Surrogate-model predictions

1. bixbyite Y2O3, In on Y's site next to a vacancy of O: ML-predicted HSE06 binding energy (positive if they attract) (In_Y(-2) + v_O(-1) → In_Y–v_O(-3)) 0.87 eV
2. rutile GeO2 (space group P42/mnm), one K atom in an interstitial position immediately neighbouring a single Sb atom replacing Ge: ML-HSE06 pair binding energy for a Fermi level at the valence band's top -0.36 eV